A fitted model's guesses

When a (041) slab of ZrNiSi₂ (#55) is calculated with ML-r2SCAN, the E_vac − E_F is 4.31 eV.
When F-43m ZnS(110) on Fm-3m BaSe(100) is calculated with ML-r2SCAN+rVV10 with HSE06 band edges, the valence band offset (film relative to the substrate) is -0.53 eV.
We ran ML-r2SCAN on Li₃SnSi₃O₉F (#12) (T/K = 300) and found that its k_L (no isotope scattering) is 4.3 W/(m K).
When BaNbF7 (P21/m) is calculated with ML-r2SCAN+rVV10, the bulk modulus is 51.1 GPa.
When Rb₃OI (#62) is calculated with ML-r2SCAN, the bulk modulus is 15.2 GPa.
We ran ML-r2SCAN+rVV10 with HSE06 band edges on the Cs vacancy in Cs₂S₂ (#189) (remark: further charges may be stable) and found that its (0/-1) charge transition level above the VBM is 1.03 eV.
We ran ML-r2SCAN on Na2PtO3 (Fddd) (at 300 K) and found that its k_L (no isotope scattering) is 11.0 W/(m K).
We ran ML-r2SCAN+rVV10 with HSE06 band edges on rhombohedral Sr₃P₂O₈(0001) covered by cubic RuAl(100) (remark: this method failed a lab check) and found that its φ_Bn is 3.42 eV.
We ran ML-r2SCAN on a (201) slab of IrSn₂ (#64) and found that its E_vac − E_F is 4.53 eV.
When Zr replacing Sc in Ba₂ScTaO₆ (#225) is calculated with ML-HSE06 (remark: further charges may be stable), the (+1/0) charge transition level above the VBM is 4.65 eV.
When AlCrN₂ (#166) is calculated with ML-r2SCAN, the bulk modulus is 277 GPa.
We ran ML-r2SCAN with HSE06's shift on amorphous W49Nb34La11As6 oxide (remark: a learned potential made the glass; this method failed a lab check) and found that its predicted Tauc optical gap is 4.15 eV.
When Cs₂GeCl₅F (#107) is calculated with ML-HSE06, the optical dielectric constant is 2.61.
When a Cu(111)/CaZrO₃(001) stack is calculated with ML-r2SCAN+rVV10 with HSE06 band edges, the φ_Bn is 1.91 eV.
When GeW₂S₆ (#6) is calculated with ML-r2SCAN+rVV10, the G is 30.5 GPa.
We ran ML-r2SCANh on Ca16Zr6TiSn9N32 (C2/m) and found that its optical dielectric constant is 6.71.
When Fe₃₁P (#225) is calculated with ML-r2SCAN, the formation energy from the elements is 0.00 eV atom⁻¹.
When glassy Zr–Ta–Ti–O (14.7 at.% Zr, 12.2 at.% Ta, 4.4 at.% Ti and 68.7 at.% O) is calculated with ML-r2SCAN+rVV10 (remark: a learned potential made the glass), the mass density (ρ) is 6.35 g/cm^3.
We ran an ML model of the study of adsorption in HSE06+D4 (starting from r2SCAN+rVV10's structures) on a (101̄4) slab of ZrNbC₂ (#166) and found that its adsorption energy E_ads of CO calculated using HSE06 with the D4 dispersion correction is -0.94 eV.
We ran ML-r2SCAN on Zn₂TiO₄ (#121) and found that its ε_∞ (r2SCAN) is 3.73.
We ran ML-r2SCAN on CsKAg2Te2 (P-3m1) and found that its low-frequency dielectric constant is 10.5.
When AgGaTh₂Se₆ (#9) is calculated with ML-r2SCAN+rVV10, the bulk modulus is 54 GPa.
When a (120) slab of ordered Li₂Ge₀.₅Si₀.₅O₃ (#31) is calculated with ML-r2SCAN, the valence band maximum below the vacuum level is 6.03 eV.
When CsRbTa2SnSe7 (P-1) is calculated with ML-HSE06, the predicted band gap is 1.96 eV.
When glassy La–Hf–Te–Pb–O (20.4 at.% La, 13.7 at.% Hf, 1.9 at.% Te, 1.1 at.% Pb and 62.9 at.% O) is calculated with ML-r2SCAN+rVV10 (remark: a learned potential made the glass), the mass density (ρ) is 7.33 g/cm^3.
When amorphous As9Al8Te83 is calculated with ML-r2SCAN+D3 (remark: a learned potential made the glass), the formation energy E_f is 0.04 eV atom⁻¹.
When a (100) slab of ReCo₂B₄ (#71) is calculated with ML-r2SCAN, the E_vac − E_F is 4.98 eV.
When Mo₃W₂Se₁₁ (#5) is calculated with ML-r2SCAN, the r2SCAN-BTE orientationally averaged lattice thermal conductivity at 300 K in the isotopically pure limit is 20.1 W/(m K).
When NdY₃S₆ (#11) is calculated with ML-r2SCAN, the valence-band hole effective mass is 0.76 m_0.
We ran ML-r2SCAN on glassy Si–La–Y–O–N (19.6 at.% Si, 18.4 at.% La, 2.9 at.% Y, 35.5 at.% O and 23.7 at.% N) (remark: a learned potential made the glass) and found that its formation energy E_f is -2.58 eV atom⁻¹.
When CuZn(110) on Si2N2O(010) (sinoite structure) is calculated with ML-r2SCAN+rVV10 with HSE06 band edges, the φ_Bn is 4.20 eV.
When 1L-antimonene contacted by NiAl(110) is calculated with ML-r2SCAN+rVV10 with HSE06 band edges (remark: this method failed a lab check), the φ_Bn is 0.67 eV.